Surrogate-model predictions

Nb_int, q = +5 in Ga2O3 (space group C2/m) (β-phase) was studied in ML-predicted r2SCAN, where its migration barrier equals 1.5 eV.
Pt hopping via vacancies in Si (space group Fd-3m) (diamond-cubic, on Si's site, paired with a vacancy of Si, charge -1) was studied in ML-predicted HSE06, where its long-range migration barrier equals 1.35 eV.
Within ML-estimated HSE06, Ga_int with charge -1 in bixbyite Y2O3 is found to have a migration barrier of 0.97 eV.
Within ML-estimated r2SCAN, Mn migration by the interstitial mechanism in InP (space group F-43m) (zinc-blende, charge 0) is found to have a long-range migration barrier of 0.73 eV.
Within estimated HSE06, the interstitial Bi atom in charge state +3 in tetragonal ZrO2 is found to have a long-range migration barrier of 2.08 eV.
Within ML-estimated HSE06, interstitial Ta diffusion in Y3Al5O12 (space group Ia-3d) (garnet, charge 0) is found to have a rate-limiting migration barrier of 1.1 eV.
The +3 state of interstitially diffusing Au in Al2O3 (space group C2/m) (θ-phase) was studied in estimated HSE06, where its hopping barrier for long-range diffusion equals 1.25 eV.
Sn migration by the interstitial mechanism in CdTe (space group F-43m) (zinc-blende, charge +2) was studied in estimated r2SCAN, where its migration barrier equals 0.85 eV.